Estimated by a model fitted to DFT

Cr2AlC(0001) grown on MnTiO3(10-14) by surrogate r2SCAN+rVV10 (remark: this method failed a lab check: work of separation) → work of separation 2.37 J/m2
CsPbCl3(110) grown on trigonal Si3N4(10-10) by surrogate r2SCAN+rVV10 → work of separation 1.31 J/m2
monoclinic BiVO4(11-1) grown on Ca2Si(100) by surrogate r2SCAN+rVV10 → work of separation 1.7 J/m2
V3Sb(100) grown on CaO(100) by surrogate r2SCAN+rVV10 (remark: this method failed a lab check: work of separation) → work of separation 1.77 J/m2
TiAl(101) grown on BaAg5(0001) by surrogate r2SCAN+rVV10 → work of separation 2.61 J/m2
CuAl(11-2) grown on NbB2(10-11) by surrogate r2SCAN+rVV10 → work of separation 2.72 J/m2
V2GaC(0001) grown on Pd2B(101) by surrogate r2SCAN+rVV10 → work of separation 4.81 J/m2
I41/a SrMoO4(001) on P21/m ZrS3(001) by surrogate r2SCAN+rVV10 → work of separation 0.26 J/m2
cubic PbTiO3(100) grown on ZnAl2O4(100) by surrogate r2SCAN+rVV10 → work of separation 2.42 J/m2
Re(0001) grown on BaTe3(101) by surrogate r2SCAN+rVV10 (remark: this method failed a lab check: work of separation) → work of separation 2.02 J/m2
Co2MnAl(111) grown on CoAl(110) by surrogate r2SCAN+rVV10 → work of separation 4.23 J/m2
Im-3m Mo(110) on Pmc21 ScAlN2(110) [wurtzite (10-10)] by surrogate r2SCAN+rVV10 (remark: this method failed a lab check: work of separation) → work of separation 2.45 J/m2
Nb3Ge(110) grown on HoTe(100) by surrogate r2SCAN+rVV10 → work of separation 2.21 J/m2
Bi(0001) grown on AlSb(111)A by surrogate r2SCAN+rVV10 (remark: this method failed a lab check: work of separation) → work of separation 0.54 J/m2
Pnma Ru4Si3(001) on Im-3m V(110) by surrogate r2SCAN+rVV10 → work of separation 4.93 J/m2
CuAl2(101) grown on NbAu2(10-10) by surrogate r2SCAN+rVV10 → work of separation 3.75 J/m2
VFeSb(110) grown on Bi2MgO6(110) by surrogate r2SCAN+rVV10 → work of separation 4.8 J/m2
MoN(10-10) grown on ScGe2(021) by surrogate r2SCAN+rVV10 → work of separation 2.36 J/m2
P63/mmc V2GaC(10-10) on I4/mmm Pt2Si(112) by surrogate r2SCAN+rVV10 → work of separation 2.14 J/m2
Nb4N5(001) grown on TmAu(100) by surrogate r2SCAN+rVV10 → work of separation 3.23 J/m2
Au(111) grown on ScGe(001) by surrogate r2SCAN+rVV10 → work of separation 2.31 J/m2
Co2FeSi(110) grown on CuInO2(11-20) by surrogate r2SCAN+rVV10 (remark: this method failed a lab check: work of separation) → work of separation 2.08 J/m2
MgO(001) (rock salt structure) covered by Li(110) by surrogate r2SCAN+rVV10 (remark: this method failed a lab check: a work of adhesion's change between two substrates) → work of separation 0.76 J/m2
Fm-3m PbSe(100) on Imma Zn2SnO4(001) [spinel (100)] by surrogate r2SCAN+rVV10 → work of separation 1.15 J/m2